bismuth (No. 166), Ni at infinite dilution by ML-r2SCAN+rVV10 => solution energy E$_{sol}$ (elemental solute reference) 1.80 eV
Al$_{0.63}$Ca$_{0.17}$Zr$_{0.12}$Si$_{0.08}$O$_{0.48}$N$_{0.69}$ glass by ML-r2SCAN with HSE06's shift (remark: a learned potential made the glass; this method failed a lab check) => estimated Tauc gap energy E$_T$ 3.81 eV
S4 Th6 Zn1 (No. 63) by ML-r2SCAN, quasi-harmonic to first order => direction-averaged linear expansion coefficient α$_L$(300 K) computed with the r2SCAN functional 9.3 ppm/K
NaCl(110)/MgN$_2$O$_6$(101) [P4$_2$/mnm] heterostructure by ML-r2SCAN+rVV10 with HSE06 band edges => VBM of NaCl relative to MgN$_2$O$_6$ 0.67 eV